Approximate values: calculated results with some random noise added.

With the approximate r²SCAN functional, the shift of the band offsets (Ge less Si) for O as an interstitial at the interface of Ge on Si(001) (1.69×10¹⁴ per cm²) (remark: a nearly equal site gives another shift) works out to about 0.03 eV.
What does approximate r²SCAN give for the free energy of segregation to grain boundaries of indium in ruthenium at 400 K? -0.68 eV.
In the approximate HSE06 (Ansatz, unrelaxed) description of the As-on-Ge defect in atomic layer 4 (site 6, next to 2 Ge and 2 Si atoms) of the Si0.5Ge0.5/amorphous Ti0.50(Si,Ge)0.50 junction, wide sample 6, the segregation energy from the bulk is about -0.71 eV.
The entry for a defect pair of Ti replacing Hf and Ba replacing Hf in monoclinic hafnia (remark: the host may rearrange around Ba_Hf–Ti_Hf(0); the host may rearrange around Ba_Hf(+1); a lower state of Ba_Hf(+1) may be missing) records the approximate HSE binding energy (positive if they attract) (Fermi level at the host's own trapped hole's level) as 0.25 eV.
When substitutional Ga on Ge or Si sites at the Ge/Si(001) interface (impurity sheet density 1.69×10¹⁴ cm⁻²) is treated with approximate HSE, the segregation energy (from the interior of Ge) is 0.2 eV.
With approximate r²SCAN, the migration barrier (within the (0 0 1) plane) for migration of the Ag interstitial in tin monoxide (SnO) (P4/nmm, No. 129, tetragonal, singly positive) is 0.47 eV.
The approximate HSE segregation energy (from the interior of In0.5Ga0.5As) for F as an interstitial at the interface of In0.5Al0.5As on In0.5Ga0.5As(001) (1.44×10¹⁴ per cm²) is about -0.66 eV.
Note that the approximate r²SCAN+rVV10 with HSE06 band edges conduction offset (film less substrate) for NaCl(100) on CaF2(111) is about -0.4 eV.
The approximate HSE number for the metastable transition level above valence band (+2/+1) of Si on Y's site next to interstitial H in cubic Y2O3 (Ia-3) is about 4.3 eV.
Next is Tl in place of Ge or Si at the interface of Si0.5Ge0.5 on Si(001) (1.69×10¹⁴ per cm²) (remark: the alloy is an ordered stand-in), where approximate HSE puts the segregation energy (from the interior of Si) at about -0.3 eV.
Evaluating the electron barrier from the lower sheet into the upper for a bilayer with WSeTe on top of MoSSe with approximate r²SCAN+rVV10 with HSE06 band edges gives 0.61 eV.
For the CdS1−xSex (x = 0.4375)–Hg0.6875Mg0.3125S0.6875Se0.3125 heterointerface, coherently strained to (001)-oriented InP, the electron barrier from the first layer into the second expected from approximate HSE06 + spin-orbit coupling is -0.4 eV.
Property: valence offset (film less substrate); system: CsCuO(110) on AgAlTe2(101); approximate r²SCAN+rVV10 with HSE06 band edges value: about 1.34 eV.
As for MoTeSe on WS2, the electron barrier from the lower sheet into the upper with approximate r²SCAN+rVV10 with HSE06 band edges comes out at about -0.29 eV.
For the migration barrier (in all three dimensions) for Hf migration by the interstitial mechanism in ZnTe (F-43m, zinc-blende, charge +2), the approximate HSE value is about 0.36 eV.
The approximate HSE06 + spin-orbit coupling number for the segregation energy from the bulk of In for Si in plane 2 (site 4, with 1 Ti and 4 Si as neighbours) at a contact of amorphous Ti0.50Si0.50 on Si, sample 15 is -1.4 eV.
With the approximate HSE functional, the binding energy (positive if they attract) (between neutral defects) for a defect pair of Zr replacing Ga and S replacing O in β-gallium(III) oxide works out to about -0.44 eV.
For scandium substituted for aluminum or gallium at the interface between Al0.25Ga0.75N and the GaN(0001) substrate (impurity sheet density 2.85×10¹⁴ cm⁻²), approximate r²SCAN gives the energy relative to the main interface site (in place of Ga, in the fifth atomic layer of GaN) as 0.03 eV.
